| Formula | Symmetry | System | Method | Remark | Result |
|---|---|---|---|---|---|
| glassy SiBaON (29.6 at.% Si, 6.9 at.% Ba, 58.4 at.% O and 5.1 at.% N) | - | - | ML-r²SCAN+rVV10 | a learned potential made the glass | formation energy per atom -2.89 eV per atom |
| tetragonal Ca4SnSe2O3 | P4/nmm, No. 129 | (001) surface | ML-r2SCAN | - | IP 4.49 eV |
| TiP2S6(100)/Sr2NI(10-11) | - | - | ML-r²SCAN+rVV10 with HSE06 band edges | - | valence band offset (TiP2S6 relative to Sr2NI) -1.44 eV |
| glassy Se-S-Ag (28 at.% S and 13 at.% Ag, balance Se) | - | - | ML-r²SCAN+rVV10 | a learned potential made the glass | E 18.4 GPa |
| IrWCo | Imma | (110) surface | ML-r2SCAN | - | work function φ 4.81 eV |
| Ta2Co contact to CdS(0001) | - | - | ML-r2SCAN | - | specific interfacial energy 0.17 J m⁻² |
| monolayer α-In2Se3 (octahedral In down) contacted by Co(0001) | - | - | ML-r²SCAN+rVV10 | - | Wad (unrelaxed) 2.21 J m⁻² |
| Li2O(111) grown on GeSb2Te4(0001) | - | - | ML-r²SCAN+rVV10 | this method failed a lab check | W_sep 0.27 J m⁻² |
| monoclinic V4Cr2Zn3C3 | C2/c, No. 15 | - | ML-r2SCAN | - | bulk modulus B 162 GPa |
| orthorhombic CuTaSe2 | Pnnm, No. 58 | - | ML-r²SCAN+rVV10 | - | plasma frequency ωp 0.92 eV |
| CaCuScTe3 | Pnma | Fe on Cu's site | ML-r²SCAN+rVV10 with HSE06 band edges | further charges may be stable | acceptor level (−/0) above Ev 0.89 eV |
| KSbS3 | Pca21 | neutral Sb vacancy, Sb-rich | ML-r²SCAN+rVV10 | - | defect formation enthalpy ΔHf 1.74 eV |
| hexagonal rubidium manganese bromide (RbMnBr3) | P63/mmc, No. 194 | - | ML-r²SCAN+U+rVV10 and HSE06 | - | high-frequency relative permittivity 3.19 |
| Al(001) in contact with ScPO4(100) (zircon type) | - | - | ML-r²SCAN+rVV10 with HSE06 band edges | - | Schottky barrier to the conduction band 1.63 eV |
| C15H16N4O | P-1 | - | ML-r2SCAN | - | static εr 3.96 |
| hexagonal Sr2TiCdNi5Ag2 | P-6m2, No. 187 | - | ML-r2SCAN | - | ΔEf -0.09 eV per atom |